Surrogate-model predictions

| Compound | Method | Work of separation [J/m²] |
|---|---|---|
| Fm-3m KF(100)/F-43m NbFeSb(100) interface | ML-estimated r2SCAN+rVV10 | 0.57 |
| F-43m BeS(100)/Fm-3m RbF(100) interface | ML-estimated r2SCAN+rVV10 | 0.82 |
| Fd-3m C(110)/R-3c AlF$_3$(11-20) interface | ML-estimated r2SCAN+rVV10 | 0.32 |
| P4/mmm TaRu(101) on Pbcn W2C(010) | ML-estimated r2SCAN+rVV10 | 5.03 |